Estimates from a network trained on simulations for real and hypothetical materials:

Compound; Symmetry; Case; Functional; Remark; Result
HfSi; Pnma; -; ML-r2SCAN meta-GGA; -; bulk resistivity at room temperature 18.7 μΩ·cm
ZnTiF6·6H2O; R-3; -; ML-r2SCAN meta-GGA; -; formation energy -1.74 eV per atom
amorphous Zr64La22Hf14 oxide; -; -; ML-r2SCAN meta-GGA; a learned potential made the glass; ε(0) 23.7
MgZn₄Ni₅SnRh₅; R3m; (0001) facet; ML-r2SCAN meta-GGA; -; work function 4.25 eV
NaAgZr2F11; P-1; -; ML-r2SCAN and HSE06; -; clamped-ion dielectric permittivity ε(∞) 2.27
amorphous Sn55As45 oxide; -; -; ML-r2SCAN+rVV10; a learned potential made the glass; density 5.38 g/cc
Rb₂PdF₆; P-3m1; -; ML-r2SCAN meta-GGA; -; clamped-ion dielectric permittivity ε(∞) 2.48
CdTe/Hg0.375Cd0.625Se0.5625Te0.4375 on CdTe(110); -; -; ML-HSE06 + SOC; this method failed a lab check; VBO (CdTe − Hg₀.₃₇₅Cd₀.₆₂₅Se₀.₅₆₂₅Te₀.₄₃₇₅) 0.00 eV
amorphous Zr₂₇.₄Al₆.₆Hf₃.₁La₁.₅O₃₈.₁N₂₃.₃; -; -; ML-r2SCAN meta-GGA; a learned potential made the glass; ε(0) 25.0
Cu2Ta2O7; P-1; -; ML-r2SCAN+U; -; estimated VBM–CBM gap 1.97 eV
amorphous lead-tellurium-selenium (53 at.% Pb, 39 at.% Te and 8 at.% Se); -; -; ML-r2SCAN+rVV10; a learned potential made the glass; density 7.39 g/cc
La₂SnS₅; Pbam; missing La atom (v_La), in the growth that favours it most; ML-r2SCAN with HSE06 band edges; further charges may be stable; formation energy ΔEf with the Fermi level at the center of the bandgap 1.90 eV
Al₄Fe₅Cu₅; Pnma; -; ML-r2SCAN meta-GGA; -; intraband plasma frequency 3.66 eV
Li₂CdSnF₈; P2/m; -; ML-r2SCAN+rVV10; -; hole eff. mass 4.8 m0
Ti₂Cd₂B₃Sb₃C; P2₁/m; -; ML-r2SCAN meta-GGA; -; bulk resistivity at room temperature 22.3 μΩ·cm
KRbBi2Se4; P321; -; ML-r2SCAN+rVV10; -; formation energy -0.89 eV per atom
InGaP (12.5% In)/GaAsP (62.5% P) heterojunction on a (001) GaAs substrate; -; -; ML-HSE06 + SOC; this method failed a lab check; VBO (In₀.₁₂₅Ga₀.₈₇₅P − GaAs₀.₃₇₅P₀.₆₂₅) -0.16 eV
HgHf2S4; P-3m1; -; ML-r2SCAN meta-GGA; without LO-TO splitting; highest-frequency Γ mode without LO–TO splitting 362 cm⁻¹
amorphous Si-Ga-Zn-O (cation ratio Si:Ga:Zn = 67:19:14); -; -; ML-r2SCAN+rVV10; a learned potential made the glass; formation energy per atom -2.62 eV per atom
InGaAs (37.5% In)/AlAsP (18.75% P) heterojunction on a (001) In₀.₇₅Al₀.₂₅As substrate; -; -; ML-HSE06 + SOC; this method failed a lab check; VBO (In₀.₃₇₅Ga₀.₆₂₅As − AlAs₀.₈₁₂₅P₀.₁₈₇₅) 0.44 eV
Cu₃B₇O₁₃; F-43c; -; ML-HSE06 hybrid DFT; -; estimated VBM–CBM gap 1.68 eV
MgMoO₄; P2/c; Pd replacing Mo (Pd_Mo); ML-DD-RSH-CAM; further charges may be stable; (0/-1) thermodynamic transition level above the valence band edge 2.42 eV
amorphous germanium-tellurium-selenium (4 at.% Ge, 89 at.% Te and 7 at.% Se); -; -; ML-r2SCAN+rVV10; a learned potential made the glass; density 5.62 g/cc
Ta₂VIr; Fm-3m; (110) facet; ML-r2SCAN meta-GGA; -; E_ads(O) from r2SCAN -2.82 eV